Surrogate-model predictions

Formula; Theory; Work per unit area to separate the interface into two free surfaces [J m⁻²]
P63/mmc CuS(0001) on I4/mcm Cr5B3(112); ML-r²SCAN+rVV10; 4.06